amorphous SiO₂–HfO₂ dielectric stack incorporating a layer of Tm–V–O with cation fractions of 75% Tm and 25% V by ML-r²SCAN (remark: a learned potential made the glass; this method failed a lab check; the HfO2 is largely crystalline) => Vt shift -0.189 V